# Machine-learning estimates for known or invented materials (not first-principles results)

With ML-r2SCAN+rVV10, we obtain for Yb6Si2C (space group Immm) an estimated electronic band gap of 0.0 eV.
Calculations on Cs₂KO₆Te₂Tl (space group P3̄m1) with ML-r²SCAN yield an estimated electronic band gap of 3.2 eV.